Values estimated by a neural network for known or invented materials (not calculations)

Pr<sub>3</sub>Sn<sub>2</sub>O<sub>7</sub>Cl<sub>3</sub> in #4 | ML-r²SCAN | energy offset between the first and second valence bands 0.001 eV